Estimated by a model fitted to DFT

At the estimated r2SCAN+rVV10 level, YAg(100) [Pm-3m] on top of InSe(0001) [R3m] (remark: this method failed a lab check: work of separation) shows a work of separation (WoS) of 2.48 J m-2. According to estimated r2SCAN+rVV10, R-3 BaSnF6(01-12) on Pm-3m ScF3(110) has a work of separation (WoS) of 0.9 J m-2. According to estimated r2SCAN+rVV10, Pnma Bi2S3(100) on F-43m AgI(110) has a work of separation (WoS) of 0.28 J m-2. At the estimated r2SCAN+rVV10 level, Na(110) [Im-3m] on top of TbAs(100) [Fm-3m] shows a work of separation (WoS) of 0.86 J m-2. According to estimated r2SCAN+rVV10, ZrRu(110) [Pm-3m] on top of ScPt(111) [Pm-3m] has a work of separation (WoS) of 3.4 J m-2. According to estimated r2SCAN+rVV10, Na<sub>2</sub>S(110) [Fm-3m] on top of BiFeO<sub>3</sub>(11-20) [R3c] has a work of separation (WoS) of 1 J m-2. At the estimated r2SCAN+rVV10 level, Pt(110) [Fm-3m] on top of Fe(111) [Im-3m] shows a work of separation (WoS) of 5.03 J m-2. According to estimated r2SCAN+rVV10, a film of Re(0001) on Li<sub>3</sub>PO<sub>4</sub>(010) (remark: this method failed a lab check: a work of adhesion's change between two substrates) has an interfacial cleavage energy of 0.69 J m-2. At the estimated r2SCAN+rVV10 level, CoB(110) [Pnma] on top of Cd(10-11) [P6<sub>3</sub>/mmc] shows a work of separation (WoS) of 2.62 J m-2. According to estimated r2SCAN+rVV10, ScPt<sub>3</sub>(100) [Pm-3m] on top of SrTl(110) [Pm-3m] has a work of separation (WoS) of 2.88 J m-2. According to estimated r2SCAN+rVV10, F-43m InP(111)A on P63/mmc Na3P(0001) has a work of separation (WoS) of 0.96 J m-2. At the estimated r2SCAN+rVV10 level, La(110) [Fm-3m] on top of Li<sub>3</sub>Sb(110) [Fm-3m] (remark: this method failed a lab check: work of separation) shows a work of separation (WoS) of 1.11 J m-2.